Rough figures, taken from calculations and perturbed at random

The C_O–Sr_Hf complex in o-hafnium oxide (space group Pca2₁) was studied in approximate HSE06 hybrid DFT, where its binding energy (positive if bound) for neutral pair from neutral constituents equals 5.16 eV.